Machine-learning estimates, not calculations

When S on O's site next to Ta on Ga's site in InGaZnO4 (P2/m) (an ordered alloy) is calculated with ML-DFT-HSE06, the pairing energy (neutral pair from neutral constituents, positive = bound) is -0.18 eV.
We ran surrogate DFT-HSE06 on K on B's site next to Nb on B's site in h-BN (P63/mmc) (remark: shallow levels aren't counted) and found that its (2−/1−) level relative to the valence band maximum is 4.31 eV.
When Na on Zn's site next to Na on Zn's site in wurtzite ZnO (P63mc) is calculated with estimated DFT-HSE06 (remark: shallow levels aren't counted), the (2−/1−) level relative to the valence band maximum is 0.49 eV.
We ran ML-DFT-HSE06 on Ba on Hf's site next to a vacancy of Hf in monoclinic HfO2 (P21/c) and found that its pairing energy (Ba_Hf⁰ + V_Hf⁰ → (Ba_Hf-V_Hf)⁰, positive = bound) is 2.66 eV.
We ran estimated DFT-HSE06 on C on O's site next to interstitial C in theta-Al2O3 (C2/m) and found that its pairing energy (C_O¹⁻ + C_i⁰ → (C_O-C_i)¹⁻, positive = bound) is 2.16 eV.
We ran surrogate DFT-r2SCAN on strontium interstitial migration in bixbyite yttria (q=+2) and found that its migration barrier is 1.87 eV.
When B on In's site next to Si on In's site in zinc-blende InP (F-43m) is calculated with surrogate DFT-HSE06, the pairing energy (Fermi level at the conduction band minimum, positive = bound) is -0.09 eV.
We ran ML-estimated DFT-HSE06 on Cd on Hf's site next to Ti on Hf's site in HfSiO4 (I41/amd) and found that its pairing energy (Fermi level at the valence band maximum, positive = bound) is 0.08 eV.
We ran estimated DFT-HSE06 on the fluorine-vacancy pair (F_As–V_As) in aluminum arsenide (remark: shallow levels aren't counted) and found that its (1−/0) level relative to the valence band maximum is 1.38 eV.
When the indium-phosphorus pair (In_Ti–P_O) in rutile (titanium dioxide) is calculated with ML-predicted DFT-HSE06, the pairing energy (Fermi level in the middle of the gap, positive = bound) is 0.53 eV.
We ran ML-estimated DFT-HSE06 on the selenium-copper pair (Se_O–Cu_i) in c-indium(III) oxide and found that its pairing energy (Se_O⁴⁺ + Cu_i³⁺ → (Se_O-Cu_i)⁷⁺, positive = bound) is -2.39 eV.
We ran surrogate DFT-HSE06 on the gold-oxygen pair (Au_C–O_C) in 4H-silicon carbide (remark: shallow levels aren't counted) and found that its (0/1+) level relative to the valence band maximum is 1.63 eV.
We ran ML-estimated DFT-r2SCAN on chromium interstitial migration in ordered ferroelectric HZO (q=+3) and found that its migration barrier is 2.63 eV.
When the bismuth-bismuth pair (Bi_Ge–Bi_Si) in zinc-blende SiGe (ordered alloy) is calculated with estimated DFT-HSE06, the pairing energy (neutral pair from neutral constituents, positive = bound) is 0.7 eV.
We ran ML-predicted DFT-HSE06 on the potassium-oxygen pair (K_i–O_i) in α-quartz silica (P3_221, No. 154) and found that its pairing energy (K_i¹⁺ + O_i²⁻ → (K_i-O_i)¹⁻, positive = bound) is 3.01 eV.
We ran ML-DFT-r2SCAN on nitrogen interstitial migration in gallium phosphide (q=+2) and found that its migration barrier is 1.5 eV.
We ran ML-estimated DFT-HSE06 on the tellurium-hydrogen pair (Te_S–H_i) in 2H-molybdenum disulphide and found that its pairing energy (Te_S⁰ + H_i⁰ → (Te_S-H_i)⁰, positive = bound) is -0.01 eV.
When the manganese-niobium pair (Mn_Mg–Nb_Mg) in magnesium oxide is calculated with estimated DFT-HSE06 (remark: shallow levels aren't counted), the (2+/3+) level relative to the valence band maximum is 2.48 eV.
When Re on Ga's site next to Sb on Ga's site in zinc-blende GaAs (F-43m) is calculated with surrogate DFT-HSE06, the pairing energy (neutral pair from neutral constituents, positive = bound) is 0.73 eV.
When the gallium-vacancy pair (Ga_Zr–V_Zr) in zircon-type ZrSiO4 is calculated with ML-DFT-HSE06, the pairing energy (neutral pair from neutral constituents, positive = bound) is 1.17 eV.
When the iron-nitrogen pair (Fe_Sc–N_i) in cubic scandia is calculated with estimated DFT-HSE06 (remark: shallow levels aren't counted), the (1−/0) level relative to the valence band maximum is 2.86 eV.
We ran ML-estimated DFT-HSE06 on the rhenium-zirconium pair (Re_La–Zr_La) in hexagonal lanthana (P-3m1, No. 164) (remark: shallow levels aren't counted) and found that its (1−/0) level's depth below the conduction band minimum is 0.82 eV.
We ran ML-DFT-r2SCAN on Ge migration by the vacancy mechanism in ZnS (F-43m) (zinc-blende, on Zn's site, paired with a vacancy of Zn, charge -2) and found that its migration barrier is 1.59 eV.
We ran ML-DFT-HSE06 on the gallium-hafnium pair (Ga_O–Hf_Be) in bromellite (beryllium oxide) (remark: shallow levels aren't counted) and found that its (5+/7+) level relative to the valence band maximum is 0.28 eV.